compound; symmetry; method; hole mass [m_e]
MgRa2Sb2; C2/m, #12; ML-r²SCAN+rVV10; 0.69
CsRbBi2SeSO2; P1; ML-r²SCAN+rVV10; 2.03
Hf2LiKCs2Se6; P21/m, #11; ML-r²SCAN+rVV10; 0.85
CdLiCsCl4; P21/m, #11; ML-r²SCAN+rVV10; 2.02
BaLa2P2O; C2/m, #12; ML-r2SCAN meta-GGA; 0.95
Al2SbP; Cm, #8; ML-r²SCAN+rVV10; 0.42
C13H11Cl2PO4; P-1; ML-r²SCAN+rVV10; 10.6
LiRb2PaTe4; P2/m; ML-r²SCAN+rVV10; 1.23